Values estimated by a neural network for real and hypothetical materials (not first-principles results)

According to ML-r2SCAN+rVV10 with HSE06 band edges, Ga(010) on Li2SiO3(100) (lithium metasilicate structure) has an n-SBH of 4.09 eV.

At the ML-r2SCAN+rVV10 with HSE06 band edges level, MgGeAs2(101) (I-42d) with a Ca(100) (Fm-3m) overlayer (remark: this method failed a lab check) shows an n-SBH of 0.30 eV.